Machine-learning estimates, not calculations

## θ-Al2O3 (space group C2/m), C_O-P_Al pair
ML-predicted HSE06 results
binding energy (positive if they attract) (C_O(-1) + P_Al(+1) → C_O–P_Al(0)): 4 eV

## HfZrO4 (space group Pc), As on O's site next to W on Hf's site, an ordered alloy
ML-predicted HSE06 results
remark: shallow levels aren't counted
charge transition level (0/-1) below the conduction band minimum: 1.72 eV

## alpha-quartz SiO2 (space group P3221), Ca_Si-Ge_Si pair
estimated HSE06 results
binding energy (positive if they attract) (Fermi level at the valence band's top): 0.32 eV

## baddeleyite-type HfO2, complex of rhenium in place of one hafnium atom and scandium in place of one hafnium atom
ML-HSE06 results
binding energy (positive if they attract) (Re_Hf(+3) + Sc_Hf(-1) → Re_Hf–Sc_Hf(+2)): 0.76 eV

## 3C-SiC, 1NN complex of P at a site normally held by Si with substitutional Ba on the C site
estimated HSE06 results
remark: shallow levels aren't counted
location of ε(+3/+2) above the valence band edge: 0.18 eV

## wurtzite GaN, Se interstitial in charge state +4
ML-r2SCAN results
energy barrier for diffusion (excluding formation): 1.5 eV

## wurtzite AlN, N at an interstitial site paired with Cd on the Al sublattice at nearest-neighbour distance
ML-estimated HSE06 results
remark: shallow levels aren't counted
0/-1 charge-state transition energy above the VBM: 2.89 eV

## monoclinic ZrO2, vacancy of O next to interstitial Ni
ML-estimated HSE06 results
reaction energy gain for v_O(-1) + Ni_i(-1) → v_O–Ni_i(-2): 1.28 eV

## cubic In2O3, Sc at an In site next to Ti replacing an In atom
ML-estimated HSE06 results
binding energy of the neutral pair: 0.07 eV

## β-Ga2O3, Sc_Ga-Ga_i pair
ML-estimated HSE06 results
binding energy (positive if they attract) (Fermi level at the conduction band's bottom): 0.22 eV

## Si (space group Fd-3m), Ni(Si) diffusing via V(Si), q = -1, diamond-cubic
surrogate r2SCAN results
migration barrier: 1.15 eV

## wurtzite ZnO, vacancy on the zinc site beside scandium substituting for zinc
ML-predicted HSE06 results
neutral binding energy: 2.54 eV

## bulk 2H-MoS2, nearest-neighbor pair of an extra, interstitial Cr atom and Sc substituting for Mo
ML-HSE06 results
charge-neutral pair binding energy: 3.55 eV

## zinc-blende GaSb (space group F-43m), nitrogen atom occupying an antimony site next to nitrogen substituting for antimony
ML-predicted HSE06 results
complex binding energy with E_F at the valence band's top: -0.18 eV

## crystalline InGaZnO4, with Ga and Zn ordered in rows, Sc on Ga's site next to Zn on O's site
ML-estimated HSE06 results
pair binding energy (Sc_Ga(0) + Zn_O(+2) → Sc_Ga–Zn_O(+2)): 0.2 eV

## InP (space group F-43m), Ni migration by the interstitial mechanism, zinc-blende, charge 0
estimated r2SCAN results
rate-limiting migration barrier: 0.72 eV

## zinc-blende SiGe (space group F-43m), Ag on the Ge site paired with an I_Si substitution, an ordered alloy
ML-HSE06 results
binding energy (positive if they attract) (Ag_Ge(-1) + I_Si(+1) → Ag_Ge–I_Si(0)): 1.79 eV

## C, Ag(C) diffusing via V(C) [-2], diamond-cubic
ML-predicted r2SCAN results
activation energy for migration: 9.15 eV

## orthorhombic Si2N2O, complex of In in place of one Si atom and an extra, interstitial F atom
ML-estimated HSE06 results
neutral binding energy: 1.3 eV